* P6222 NbSi2(0001) on P42/nmc HfO2(100): ML-r2SCAN+rVV10 with HSE06 band edges (remark: this method failed a lab check) φ_Bn 2.2 eV